ML estimates for known or invented materials (not calculations).

Calculations on amorphous 72.6Ta₂O₅-23SrO-4.4Y₂O₃ (mol%) with ML-r2SCAN+rVV10 (remark: a learned potential made the glass) yield a density ρ of 7.23 g/cc.